Estimates, from a fitted model

# ML-estimated lattice parameter a [angstroms]
cubic OZn0.4Ga0.6 (Fd-3m) is 6.279
tetragonal ZnEr2Te4 (I-4) is 9.99
Te2Mo6Ir (P-62m) is 7.27
cubic Ni3NdB (Pm-3m) is 4.129
rhombohedral B2IrSr (R-3m) is 4.360
hexagonal P0.024Ti0.216V0.17Zr0.17Mn0.17Co0.17Fe0.08 (P63/mmc) is 5.835
hexagonal TiYbGe3 (P63/mmc) is 5.945
rhombohedral Rh3CeGe7 (R-3c) is 8.03
hexagonal CuIrCe (P-62m) is 7.11
tetragonal YNdTe (P4/nmm) is 4.295
cubic Rh3S (Pm-3m) is 5.187
tetragonal Co4MgYb7Ge12 (P4/m) is 9.64
hexagonal Mo6Na2S6 (P63/m) is 8.79
tetragonal Re2Mn (I4/mmm) is 3.010
rhombohedral LuKSe2 (R-3m) is 4.112
tetragonal Cl2O5Pr2Sr3 (I4/mmm) is 4.160
tetragonal Zn2BaN2 (I4/mcm) is 4.744
Er2RhSi2 (P4/mbm) is 8.00
AuGe2 (P63/mmc) is 4.602
cubic AgInK2Br6 (Fm-3m) is 10.99
tetragonal LaNi2P1.15Ge0.85 (I4/mmm) is 4.176
cubic Eu3AgF10 (Fm-3m) is 8.26
cubic OsZn2S6 (Fm-3m) is 6.85
hexagonal Y0.2Nb0.8Mn2 (P63/mmc) is 5.536